# Surrogate-model predictions for known or invented materials (not first-principles results)

| Formula | Space group | Case | Functional | Remark | Result |
|---|---|---|---|---|---|
| amorphous Si51Y40Al9 oxynitride with 12% N | - | - | ML-r²SCAN | a learned potential made the glass | formation energy per atom (ΔEf) -3.06 eV/atom |
| interface of Al0.9375Ga0.0625As0.75Sb0.25 with In0.75Al0.25As0.125P0.875 on a (001) GaAs substrate | - | - | ML-HSE06 + spin-orbit coupling | this method failed a lab check | valence band lineup (Al0.9375Ga0.0625As0.75Sb0.25 measured from In0.75Al0.25As0.125P0.875) 0.41 eV |
| MnFeRu6 | Amm2, No. 38 | (010) slab | ML-r²SCAN | - | COOH adsorption energy using the regularized-restored SCAN (r²SCAN) functional -1.59 eV |
| interface of In0.125Ga0.875As0.0625Sb0.9375 with InAs on a (001) GaSb substrate | - | - | ML-HSE06 + spin-orbit coupling | this method failed a lab check | conduction band lineup (InAs measured from In0.125Ga0.875As0.0625Sb0.9375) -0.74 eV |
| a-Ga40.6Y2.6O40.9N15.9 | - | - | an ML model of a learned potential | - | density ρ 4.47 g/cm³ |
| BaSnTe2 | P4/nmm, No. 129 | - | ML-HSE06+D3 | - | predicted band gap 0.82 eV |
| YScH6Br3N2Cl3 | P-3m1, No. 164 | - | ML-HSE06 | - | high-frequency dielectric constant 2.94 |
| a-Te-Se-Ge-Ga (15 at.% Se, 9 at.% Ge and 6 at.% Ga, balance Te) | - | - | ML-r2SCAN with HSE06's shift | a learned potential made the glass; this method failed a lab check | predicted Tauc gap 0.66 eV |